{"formula": "Ca4La2MgZnGeTe", "sg": "I4mm", "xc": "ML-r2SCAN", "plasma frequency [eV]": 2.05}
{"formula": "Pt(111) on MgSiN2(100) (β-NaFeO2 structure)", "xc": "ML-r2SCAN+rVV10", "remark": "this method failed a lab check", "work of separation [J/m²]": 2.58}
{"formula": "HfNi4Rh", "sg": "F-43m", "case": "(100) slab", "xc": "ML-r2SCAN", "work function [eV]": 4.76}
{"formula": "Ba2Cu2F7", "sg": "P-1", "xc": "ML-r2SCAN", "bulk modulus [GPa]": 44.3}
{"formula": "LiBe2AlSe4", "sg": "Pc", "case": "temperature: 300", "xc": "ML-r2SCAN", "mean lattice thermal conductivity with one isotope of each element at 300 K by the Boltzmann equation in r2SCAN [W/(m K)]": 20.9}
{"formula": "InGaAs (In content 56.25%)/In0.4375Al0.5625As0.4375P0.5625 heterojunction, pseudomorphic on InP(001)", "xc": "ML-HSE06 + SOC", "remark": "this method failed a lab check", "hole barrier from the first layer into the second [eV]": 0.43}
{"formula": "Mg2Ga2Se4S", "sg": "P-3m1", "xc": "ML-r2SCAN+rVV10", "hole mass [m_e]": 1.65}
{"formula": "rhombohedral Ge4As2Te7(0001) on a PbS3(100) (P-421m) substrate, lattice match 2", "xc": "ML-r2SCAN+rVV10 with HSE06 band edges", "valence offset (film less substrate) [eV]": 0.94}
{"formula": "amorphous Hf49In32Sn19 oxide", "xc": "ML-r2SCAN", "remark": "a learned potential made the glass", "static dielectric constant": 17.2}
{"formula": "I41/a SrMoO4(001) on F-43m SiC(100), fit 2", "xc": "ML-r2SCAN+rVV10 with HSE06 band edges", "valence offset (film less substrate) [eV]": -3.24}
{"formula": "RaSrCaAl2As4", "sg": "P1", "xc": "ML-r2SCAN and r2SCAN+rVV10", "electronic permittivity": 8.6}
{"formula": "Sn (tin)", "sg": "I41/amd", "case": "dilute limit of In doping", "xc": "ML-r2SCAN", "heat of solution from its element [eV]": 0.16}
{"formula": "solid solution of carbon in nickel at a temperature of 700 K", "xc": "ML-r2SCAN", "free energy of segregation to grain boundaries [eV]": -0.80}
{"formula": "BaSO4", "sg": "Cmcm", "case": "(100) surface, from the bulk band edges", "xc": "ML-HSE06", "ionization potential [eV]": 8.01}
{"formula": "MgSSe (Se content 87.5%)/InSb heterojunction, pseudomorphic on InP(110)", "xc": "ML-HSE06 + SOC", "remark": "this method failed a lab check", "electron barrier from the first layer into the second [eV]": -0.66}
{"formula": "SrAc2O4", "sg": "I-42d", "xc": "ML-HSE06", "electronic permittivity": 4.00}
{"formula": "AlN(0001) with a MoRh3 overlayer", "xc": "ML-r2SCAN", "interface energy [J/m²]": 2.29}
{"formula": "Sc5C2Br9", "sg": "P-1", "case": "(231) slab", "xc": "ML-r2SCAN", "ionization potential [eV]": 5.35}
{"formula": "LaAl0.25Y0.75O3/Ba0.5Ca0.5HfO3 heterojunction, pseudomorphic on PbSnO3(001)", "xc": "an ML model of a dielectric-dependent hybrid + SOC", "remark": "this method failed a lab check", "hole barrier from the first layer into the second [eV]": 0.51}
{"formula": "Ac2(CN2)S2", "sg": "C2/m", "xc": "ML-r2SCAN, quasi-harmonic to first order", "mean linear thermal expansion at 300 K by r2SCAN [10⁻⁶/K]": 8.8}
{"formula": "GaS monolayer in contact with IrTe2", "xc": "ML-r2SCAN+rVV10", "unrelaxed work of separation [J/m²]": 0.24}
{"formula": "Sm7O3Cu4", "sg": "R3m", "xc": "ML-r2SCAN", "shear modulus [GPa]": 32.4}
{"formula": "LaCo2BC", "sg": "Cmcm", "xc": "ML-PBEsol", "resistivity at 300 K [μΩ cm]": 40.7}
{"formula": "YAs3O9", "sg": "Cm", "case": "at 300 K", "xc": "ML-r2SCAN", "isotopically pure lattice thermal conductivity [W/(m K)]": 1.32}